Q: What does ML-r²SCAN give for one iridium and one ruthenium atom with their lattice sites swapped in Sr2RuIrO6 (space group C2/m) (charge: 0)?
A: The ΔE for site exchange of a nearby atom pair is -0.02 eV.

Task: estimate the ML-r²SCAN result for TlCa12Bi7Ge12O48 (space group R-3).
Answer: estimated bandgap energy 2.52 eV

Q: What does ML-r²SCAN give for ZnSe(001) contacted by W?
A: The interface energy E_int is 2.17 J/m^2.

Q: What does ML-HSE give for a V_P center in Zn2SnSiP4 (space group I-4) (remark: further charges may be stable)?
A: The trap level Et − Ev (0/+) is 0.93 eV.

Q: What does ML-HSE06 + SOC give for the In0.25Ga0.75As0.6875Sb0.3125/Al0.625Ga0.375As0.8125Sb0.1875 heterojunction, strained to In0.25Ga0.75As (001) (remark: this method failed a lab check)?
A: The valence band discontinuity ΔEv (positive if higher in In0.25Ga0.75As0.6875Sb0.3125) is 0.55 eV.

Task: estimate the ML-r²SCAN result for Sc2Mg2O2PuS (space group P4mm).
Answer: bulk elastic modulus 83 GPa

Q: What does ML-r²SCAN give for amorphous Si96Ge4 oxide (remark: a learned potential made the glass)?
A: The static dielectric constant is 3.79.

Q: What does ML-r²SCAN give for the (130) facet of Ta6Te (space group Fddd)?
A: The electron work function is 3.81 eV.

Task: estimate the ML-r2SCAN+rVV10 with HSE06 band edges result for monolayer PtS2 on Ru(10-10) (remark: this method failed a lab check).
Answer: n-type Schottky barrier height 1.60 eV

Q: What does ML-r2SCAN+U give for MgCo4O8 (space group C2/m)?
A: The estimated bandgap energy is 1.38 eV.

Task: estimate the ML-HSE result for an In_Cd center in Cd8In14Te8Se21 (space group P1) (remark: further charges may be stable).
Answer: trap level Et − Ev (0/+) 1.56 eV

Q: What does ML-r²SCAN give for SrTiN2 (space group P63/mmc)?
A: The effective mass (holes) is 0.51 m_0.

Q: What does an ML model of a dielectric-dependent hybrid + SOC give for the β-AlIn0.25Ga0.75O3/β-AlGaO3 heterojunction, strained to β-Al1.25In0.5Ga0.25O3 (010) (remark: this method failed a lab check)?
A: The valence band discontinuity ΔEv (positive if higher in β-AlIn0.25Ga0.75O3) is -0.09 eV.

Q: What does ML-r2SCAN+rVV10 give for W(110)/LiGaO2(010) (β-NaFeO2 structure) (remark: this method failed a lab check)?
A: The work of separation is 2.16 J/m^2.

Q: What does ML-r2SCAN+rVV10 with HSE06 band edges give for monolayer SnO supported on W(111) (remark: this method failed a lab check)?
A: The n-type Schottky barrier height is 1.89 eV.

Q: What does ML-r²SCAN give for Sn in Ag at 650 K?
A: The free energy change per solute atom on segregation from the bulk to grain boundaries is -0.14 eV.

Task: estimate the ML-HSE result for SiMgON glass (34.4 at.% Si, 1.8 at.% Mg, 50.4 at.% O and 13.4 at.% N) (remark: a learned potential made the glass).
Answer: estimated electronic band gap taking tail states into account 4.86 eV

Task: estimate the ML-r2SCAN+rVV10 result for an Ir2Si(001)/Cr(110) stack (remark: this method failed a lab check).
Answer: work of separation 4.90 J/m^2

Task: estimate the ML-r²SCAN result for InAs(100) contacted by TiAl3.
Answer: interface energy E_int 0.89 J/m^2

Q: What does ML-r2SCAN+rVV10 give for Cs2NbC14Bi6 (space group Pm)?
A: The bulk elastic modulus is 53 GPa.

Q: What does ML-r²SCAN give for the (132) facet of Mo9Zn7 (space group C2/m)?
A: The surface energy per unit area is 2.15 J/m^2.

Q: What does ML-r2SCAN+rVV10 give for bilayer AgBiP2S6 (remark: this method failed a lab check)?
A: The work of separation is 0.267 J/m^2.

Task: estimate the ML-HSE06+D3 result for CaMg4Te5 (space group I-4).
Answer: ΔEf -1.08 eV per atom

Q: What does ML-r2SCAN+rVV10 give for the (01-11) facet of KRb2I3 (space group P-3m1)?
A: The surface energy per unit area is 0.20 J/m^2.